Approximate values: calculated results with some random noise added.

For the energy barrier for three-dimensional migration of diffusion of the Mg_{Ti}-V_{Ti} complex in rock salt TiC (Fm-3m) (remark: The search reached its limit of time before it had tried every likely hop, so a lower path is likelier than usual; In r2SCAN the search met a form with two or more host atoms on other elements' sites, 3.7 eV under the path's top; The C atoms round a vacancy of Ti can bond to each other in many ways, of which a search meets only some), approximate r²SCAN yields 6.0 eV.
Going by approximate r²SCAN, the energy at the Ga site in bulk In0.25Ga0.75N relative to the main interface site for Al in place of Ga or In at the interface of In0.25Ga0.75N on GaN(0001) (2.85×10¹⁴ per cm²) should be about 0.02 eV.
For reference, the approximate r2SCAN (VASP, relaxed) electron Schottky barrier shift ΔφBn for a-Zr0.50Si0.50/Si interface model 1 with As_Si in plane 4 (site 1, 4 Si in the first shell) is about -0.93 eV.
Note on triclinic Te3SeO8(001)/tetragonal InGaP2(100) [zincblende (110)]: valence-band offset (film minus the substrate) with approximate r2SCAN+rVV10 with HSE06 band edges is -2.22 eV.
Method: approximate r²SCAN; property: impurity segregation energy (interface minus bulk Al0.25Ga0.75N); structure: a substitutional Sn impurity (Al or Ga site) at the Al0.25Ga0.75N/GaN(0001) interface (2.85×10¹⁴ per cm²); value: -0.1 eV.
Applied to a Si–C defect pair (SiHf–CO) in ferroelectric orthorhombic HfO2, approximate PBE0 gives the binding energy Eb ((C_{O}-Si_{Hf})⁺¹ formed from C_{O}⁺¹ + Si_{Hf}⁰, isolated defects minus complex) as 2.52 eV.
Estimated energy barrier for three-dimensional migration for K interstitial migration in bixbyite Sc2O3 (Ia-3, +1 charge state) (approximate HSE06): 2.01 eV.
The predicted conduction-band offset (film minus the substrate) for P-3m1 MgAl2C2(0001) on R-3m Bi2Te3(0001), using approximate r2SCAN+rVV10 with HSE06 band edges, is 3.1 eV.
